However they are worded, all statements below give machine-learned estimates of the named method's results, not calculations or measurements. Some random noise has been added.

ML-predicted r2SCAN relaxed work of separation (impurity left on the energetically preferred surface) for Y(0001) bonded to rock salt-type MgO(001) with 0.88 ML of O in between (remark: not checked against measurements): 0.7 J/m².
Q: What is the ML-predicted HSE06 pairing energy (isolated neutral defects minus neutral pair, positive if bound) for germanium with an extra Au atom between lattice sites sitting right next to one Hf atom in place of a host Ge atom? A: 2.3 eV.
For the Cu(001)/B-ended TaB2(0001) (aluminium diboride structure) junction incorporating F at an areal density of 5.3 nm^-2 (remark: this method has passed no lab check, and failed one on pairs that react), the relaxed work of separation (impurity left on the energetically preferred surface) expected from ML-predicted r2SCAN+rVV10 is 1.6 J/m².
For the binding energy (cost of moving the two defects far apart, all species neutral) of B occupying one Y site in the first coordination shell of the N_O substitutional defect in Y2O3 (Ia-3), ML-predicted HSE06 yields 1.1 eV.
Q: What is the ML-predicted r2SCAN+rVV10 work of adhesion (energy per area to part the interface into relaxed surfaces, leaving the impurity where the energy is lower) for N-ended TaN(0001) (tungsten carbide structure) covered first with 5.8e14 C atoms per square centimetre and then with Cu(111) (remark: this method has passed no lab check, and failed one on pairs that react)? A: 3.3 J/m².
Applied to Sn(100) bonded to W2C(111) (ζ-Fe2N structure) with 4.1 atoms of O per square nanometre in between (remark: this method has passed no lab check, and failed one on pairs that react), ML-predicted r2SCAN+rVV10 gives the film-substrate work of separation (including relaxation, with the impurity remaining on the surface where it is more stable) as 1.5 J/m2.
Result for the Li_Si substitutional defect in the first coordination shell of an extra Ru atom between lattice sites in silicon, ML-predicted HSE06 level, pair stabilization energy (energy saved by combining two neutral defects into a neutral complex): 2.9 eV.
As for one P atom in place of a host Si atom at an interface site in the Ga/SiGe(001) stack (remark: an idealized interface), the interface segregation energy (lowest-energy interface site minus semiconductor bulk site) with ML-predicted r2SCAN comes out at -1.5 eV.
According to ML-predicted HSE06, the pair binding strength (energy by which the neutral pair lies below its separate neutral constituents) for Co at an interstitial site in the first coordination shell of a single Ni interstitial in AlAs equals 1.03 eV.
Applied to an interstitial S atom next to the Se-on-O substitution in rock-salt MgO, ML-predicted HSE06 gives the pair binding strength (energy by which the neutral pair lies below its separate neutral constituents) as 0.0 eV.
Using ML-predicted r2SCAN, we find that the work of separation for a layer of Rh(001) on a substrate of monazite-type LaPO4(010) with S at 10.4 atoms per nm² sandwiched between them (remark: not checked against measurements) is 0.27 J/m2.
Entry for the Re(0001)/tugarinovite-type MoO2(-101) stack with 3.7e14 B atoms per square centimetre between the layers (remark: this method has passed no lab check, and failed one on pairs that react): ML-predicted r2SCAN+rVV10 relaxed separation work (lower of the values for leaving the impurity on the film or on the substrate) = 2.67 J/m².
For the N_i defect in the interfacial region of ScPd2Ga/Si(001) (remark: an idealized interface), the dopant segregation energy (best interface site relative to the semiconductor interior, negative if the interface is preferred) at the ML-predicted r2SCAN level of theory is about -1.4 eV.
Evaluating the segregation energy (negative when the best interface site is more stable than a site inside the semiconductor) for interstitial W sitting between the amorphous La0.6Sc0.4O1.5 film and the SiGe(001) surface (remark: an idealized interface; a learned potential made the glass) with ML-predicted r2SCAN gives 0.0 eV.
